RuTa/SiO2 stack
functional: ML-r²SCAN
remark: a learned potential made the glass
unrelaxed work of separation: 1.72 J m⁻²

IrSi3/HfO2 stack
functional: ML-r²SCAN
remark: a learned potential made the glass
unrelaxed work of separation: 2.16 J m⁻²

MnZr/HfO2 stack, with 7 O/nm² at the interface
functional: ML-r²SCAN
remark: a learned potential made the glass
unrelaxed work of separation: 3.34 J m⁻²

Cd3Pt/HfO2 stack
functional: ML-r²SCAN
remark: a learned potential made the glass
unrelaxed work of separation: 0.80 J m⁻²

crystalline W3Zn/Al2O3 stack, with 7 O/nm² at the interface
functional: ML-r²SCAN
remark: a learned potential made the glass
unrelaxed work of separation: 1.74 J m⁻²

AgMg/Al2O3 stack, with 4.5 O/nm² at the interface
functional: ML-r²SCAN
remark: a learned potential made the glass
unrelaxed work of separation: 3.38 J m⁻²

crystalline Ni3Mo/Al2O3 stack
functional: ML-r²SCAN
remark: a learned potential made the glass
unrelaxed work of separation: 1.93 J m⁻²

Mn3Co/Al2O3 stack, with 2 O/nm² at the interface
functional: ML-r²SCAN
remark: a learned potential made the glass
unrelaxed work of separation: 2.05 J m⁻²

OsRe/ZrO2 stack
functional: ML-r²SCAN
remark: a learned potential made the glass
unrelaxed work of separation: 2.60 J m⁻²

SiHf/Al2O3 stack
functional: ML-r²SCAN
remark: a learned potential made the glass
unrelaxed work of separation: 1.90 J m⁻²

Os3Si/ZrO2 stack, with 2 O/nm² at the interface
functional: ML-r²SCAN
remark: a learned potential made the glass
unrelaxed work of separation: 2.41 J m⁻²

crystalline Ni3NbN4 on amorphous Al2O3 with 4.5 O/nm² between them
functional: ML-r²SCAN
remark: a learned potential made the glass
unrelaxed work of separation: 2.56 J m⁻²

crystalline Zr3TaN4/HfO2 stack, with 4.5 O/nm² at the interface
functional: ML-r²SCAN
remark: a learned potential made the glass
unrelaxed work of separation: 5.01 J m⁻²

largely disordered Al3Zr/Al2O3 stack, with 7 O/nm² at the interface
functional: ML-r²SCAN
remark: a learned potential made the glass
unrelaxed work of separation: 2.54 J m⁻²

largely disordered MgSr/HfO2 stack, with 4.5 O/nm² at the interface
functional: ML-r²SCAN
remark: a learned potential made the glass
unrelaxed work of separation: 3.18 J m⁻²

Pb3Ta on amorphous HfO2
functional: ML-r²SCAN
remark: a learned potential made the glass
unrelaxed work of separation: 0.33 J m⁻²

V3Si/SiO2 stack
functional: ML-r²SCAN
remark: a learned potential made the glass
unrelaxed work of separation: 1.43 J m⁻²

SbZr/HfSiO4 stack
functional: ML-r²SCAN
remark: a learned potential made the glass
unrelaxed work of separation: 0.75 J m⁻²

Hf3Re/Al2O3 stack
functional: ML-r²SCAN
remark: a learned potential made the glass
unrelaxed work of separation: 3.59 J m⁻²

crystalline Zr3Ta/ZrO2 stack, with 2 O/nm² at the interface
functional: ML-r²SCAN
remark: a learned potential made the glass
unrelaxed work of separation: 4.14 J m⁻²

largely disordered OsPb/HfO2 stack
functional: ML-r²SCAN
remark: a learned potential made the glass
unrelaxed work of separation: 0.43 J m⁻²

crystalline Zr3Nb/Al2O3 stack
functional: ML-r²SCAN
remark: a learned potential made the glass
unrelaxed work of separation: 3.98 J m⁻²

AlCr on amorphous HfO2 with 2 O/nm² between them
functional: ML-r²SCAN
remark: a learned potential made the glass
unrelaxed work of separation: 2.65 J m⁻²

largely disordered Zn3Cr/ZrO2 stack
functional: ML-r²SCAN
remark: a learned potential made the glass
unrelaxed work of separation: 1.45 J m⁻²